Approximate values from a learned model for materials that may not exist (not calculations).

With ML-r2SCAN, we obtain for intermetallic BaNa₅Sn₆Rh [R3̄m] an intrinsic resistivity at 300 K of 75 micro-ohm cm. Calculations on AgSn₈B₄Au₃ [Pnma] with ML-r2SCAN yield an intrinsic resistivity at 300 K of 41.0 micro-ohm cm.